Estimates, from a fitted model

Columns: ML-estimated refractive index n; ML-estimated formation energy [eV/at.]; ML-estimated highest phonon frequency [cm^-1]
BeH$_8$N$_2$Cl$_4$ = 1.6, -0.86, 2858
CGaH$_2$NaO$_5$ = 1.6, -1.71, 3116
Ca(HS)$_2$ = 1.9, -1.09, 2894
Ba$_2$CCl$_2$O$_3$ = 1.7, -2.66, 1638
Sr$_3$Al$_3$Si$_3$HO$_{14}$ = 1.7, -3.29, 1417
Rb2Ba2S3O12 (P213) = 1.6, -2.34, 1171
CaBiO2I = 2.2, -1.95, 564
K2Co2Se3O12 = 1.7, -1.24, 910
CeS$_2$O$_6$ = 1.6, -2.24, 1238
Ti$_{0.69}$Si$_{0.31}$O$_2$ = 2.2, -3.21, 1028
Li4CuO2F2 = 1.6, -2.35, 714
Rb$_2$Tb$_2$Mg$_2$Te$_3$O$_{15}$ = 1.8, -2.32, 817
Hf$_{0.73}$Sc$_{0.27}$O$_{1.9}$ (hafnium scandium oxide) = 2.1, -3.87, 788
KTiFe$_2$AsO$_8$ = 2.0, -2.10, 931
Li$_2$Cd$_2$PbSe$_4$O$_{16}$ = 1.8, -1.19, 910
ZnGeO$_3$ = 2.0, -1.94, 715